## trigonal Br6 Hg1 Sc1 Tl1 [P312]
ML-r2SCAN+rVV10 results
electron effective mass m*: 1.19 m₀

## Na3Ni2Fe2O8 [P-1]
ML-r2SCAN+U results
electron effective mass m*: 2.07 m₀

## BaAu3GaS4 [P4/nmm]
ML-DFT-r2SCAN results
electron effective mass m*: 0.39 m₀

## tetragonal Ag2 Hg1 S2 Se2 Ti1 [I-4]
ML-DFT-r2SCAN results
electron effective mass m*: 0.64 m₀

## monoclinic Cl1 H3 O5 [P21/c]
ML-r2SCAN+rVV10 results
electron effective mass m*: 0.62 m₀

## orthorhombic Ba1 Cu1 S2 Se1 Y1 [Cmcm]
ML-DFT-r2SCAN results
electron effective mass m*: 0.65 m₀

## hexagonal N1 Na9 Se3 [P-6m2]
ML-DFT-r2SCAN results
electron effective mass m*: 0.231 m₀

## monoclinic Ca1 O10 Th4 [Cm]
ML-r2SCAN+U results
electron effective mass m*: 3.0 m₀